Every entry in this file is a machine-learned estimate of what the listed functional would return, not a calculated or measured result. Some random noise has been added.

The estimated HSE06 result for the pairwise binding energy of one Pd atom adsorbed on the sheet directly beside P substituting for S in 1L molybdenum disulfide (remark: all defects neutral) is 2.35 eV.
According to estimated HSE06, the binding energy E_b (neutral pair from neutral constituents, energy cost of separating the pair) for the carbon–silver complex (C_Te–Ag_i) in cubic zinc telluride equals about 2.0 eV.
The E_bind (> 0 is attractive) for neutral defects obtained with estimated HSE06 for Hf on Zn's site next to Nb on Zn's site in zinc-blende ZnSe (F-43m) is 0.95 eV.
For C$_{\mathrm{Zn}}$-B$_{\mathrm{i}}$ in TeZn (F$\bar{4}$3m), the association energy (neutral defects, > 0 is attractive) at the estimated HSE06 level of theory is 3.25 eV.
The estimated HSE06 prediction for the binding energy (positive if they attract) (between neutral defects) of C on O's site next to interstitial Zn in alpha-quartz GeO2 (P3121) is 4.0 eV.
